Machine-learning estimates, not calculations

rock-salt lithium hydride (100)/cubic indium arsenide (100) interface by ML-predicted r2SCAN+rVV10 → separation work 0.45 J m-2
cubic praseodymium hexaboride (111)/perovskite Ti3AlC (111) interface by ML-predicted r2SCAN+rVV10 → separation work 3.87 J m-2
strontium oxide (110) (rock salt type) with a vanadium (110) overlayer by ML-predicted r2SCAN+rVV10 (remark: this method failed a lab check: a work of adhesion's change between two substrates) → ideal work of separation (W_sep) 1.96 J m-2
cubic iridium (110)/tetragonal barium tungstate (112) interface by ML-predicted r2SCAN+rVV10 (remark: this method failed a lab check: work of separation) → separation work 1.09 J m-2
Fm-3m TbTe(100) on Fm-3m VH2(111) by ML-predicted r2SCAN+rVV10 → separation work 1.03 J m-2
orthorhombic germanium difluoride (100)/rhombohedral RbSmSe2 (10-14) interface by ML-predicted r2SCAN+rVV10 → separation work 0.51 J m-2
I41/amd SrCu2O2(100) on Cmc21 Si2N2O(110) by ML-predicted r2SCAN+rVV10 → separation work 2.46 J m-2
I4/mmm TaNi2(001) on Fm-3m Pt(111) by ML-predicted r2SCAN+rVV10 → separation work 4.67 J m-2
fcc silver (100)/cubic TiW (110) [bcc (110)] interface by ML-predicted r2SCAN+rVV10 → separation work 2.99 J m-2
orthorhombic calcium bromide (010)/cubic SiGe (110) interface by ML-predicted r2SCAN+rVV10 → separation work 0.63 J m-2
CsCl-type HoHg (110)/monoclinic ditellurium pentoxide (001) interface by ML-predicted r2SCAN+rVV10 (remark: this method failed a lab check: work of separation) → separation work 2.82 J m-2
germanium dioxide (100) (rutile structure) with a tantalum (110) overlayer by ML-predicted r2SCAN+rVV10 (remark: this method failed a lab check: a work of adhesion's change between two substrates) → ideal work of separation (W_sep) 4.26 J m-2
fcc silver (111)/hexagonal tungsten mononitride (10-10) interface by ML-predicted r2SCAN+rVV10 → separation work 1.19 J m-2
tetragonal titanium aluminide (110)/L12 trinickel silicide (100) interface by ML-predicted r2SCAN+rVV10 → separation work 4.98 J m-2
Ta-terminated tantalum diboride (0001) (aluminium diboride type) with a potassium (110) overlayer by ML-predicted r2SCAN+rVV10 (remark: this method has passed no lab check, and failed one on pairs that react) → ideal work of separation (W_sep) 0.87 J m-2
orthorhombic YGe (001)/cubic FeCo (110) interface by ML-predicted r2SCAN+rVV10 → separation work 2.65 J m-2